Predictions of a model fitted to DFT for materials that may not exist (not calculations).

When Ca4MgSc8Al3O15 in Pmmm is calculated with ML-r2SCAN, the wavelength (dip in reflectance) is 438 nm. When Pd2InGe in Pmmn is calculated with ML-r2SCAN, the wavelength (dip in reflectance) is 544 nm. We ran ML-r2SCAN on Ga3Ni3Ag9Pd14Rh3 in P2/m and found that its wavelength (dip in reflectance) is 477 nm. We ran ML-r2SCAN on ordered SrCu2As1.5P0.5 in P-4m2 and found that its wavelength (dip in reflectance) is 578 nm. We ran ML-r2SCAN on Sc3ZnO in Pmmm and found that its wavelength (dip in reflectance) is 518 nm. When ordered Ce3Al5.5In5.5 in P-62m is calculated with ML-r2SCAN, the wavelength (dip in reflectance) is 472 nm. When CaRh4Ru5 in P4/mmm is calculated with ML-r2SCAN, the wavelength (dip in reflectance) is 472 nm. When Y3Pt3Ga8 in C2/m is calculated with ML-r2SCAN, the wavelength (dip in reflectance) is 466 nm. When ZnBi4 in I41/a is calculated with ML-r2SCAN+rVV10, the wavelength (dip in reflectance) is 490 nm. When SrBa2Zn3 in P4/mmm is calculated with ML-r2SCAN, the wavelength (dip in reflectance) is 678 nm. When Y8Mg5Ga3SnRh in P-42m is calculated with ML-r2SCAN, the wavelength (dip in reflectance) is 507 nm. When Ti2Al5 in Imm2 is calculated with ML-r2SCAN, the wavelength (dip in reflectance) is 453 nm. When MgPd2Zn6 in Immm is calculated with ML-r2SCAN, the wavelength (dip in reflectance) is 478 nm. When Y8V3OSe4 in R-3m is calculated with ML-r2SCAN, the wavelength (dip in reflectance) is 505 nm. We ran ML-r2SCAN on Pd4Ag3Hg in Pmm2 and found that its wavelength (dip in reflectance) is 476 nm. When Sc4NSe2S in P2/m is calculated with ML-r2SCAN, the wavelength (dip in reflectance) is 429 nm. We ran ML-r2SCAN on Sc8GeP3Se4 in R-3m and found that its wavelength (dip in reflectance) is 506 nm. We ran ML-r2SCAN+rVV10 on Bi4Ni3Se in Cmmm and found that its wavelength (dip in reflectance) is 473 nm. When Ca2MgRh2Ga3 in Cm is calculated with ML-r2SCAN, the wavelength (dip in reflectance) is 447 nm. We ran ML-r2SCAN on Zr2CuAl2 in C2/m and found that its wavelength (dip in reflectance) is 443 nm. We ran ML-r2SCAN on Ba5InZn5 in P-6m2 and found that its wavelength (dip in reflectance) is 456 nm. When Rb4AuO in Cmcm is calculated with ML-r2SCAN+rVV10, the wavelength (dip in reflectance) is 572 nm. When Ba4Au2Ga in R-3m is calculated with ML-r2SCAN, the wavelength (dip in reflectance) is 440 nm. When La2NiIn2 in Amm2 is calculated with ML-r2SCAN, the wavelength (dip in reflectance) is 556 nm. When Ba3LaZn4 in P4/mmm is calculated with ML-r2SCAN, the wavelength (dip in reflectance) is 651 nm. We ran ML-r2SCAN on PdPtBe2 in Fm-3m and found that its wavelength (dip in reflectance) is 444 nm. We ran ML-r2SCAN on Ca3Al8 in C2/m and found that its wavelength (dip in reflectance) is 631 nm. We ran ML-r2SCAN on Sc5Ni4Rh in P4/mmm and found that its wavelength (dip in reflectance) is 510 nm. When La3Ni2Al4 in C2/m is calculated with ML-r2SCAN, the wavelength (dip in reflectance) is 600 nm. We ran ML-r2SCAN on LaMg4Fe3CuAg3 in Cm and found that its wavelength (dip in reflectance) is 497 nm. When CaY12Al3Ga8 in P4/mmm is calculated with ML-r2SCAN, the wavelength (dip in reflectance) is 500 nm. When Zr6MnGa4Co9Cu2 in C2 is calculated with ML-r2SCAN, the wavelength (dip in reflectance) is 570 nm.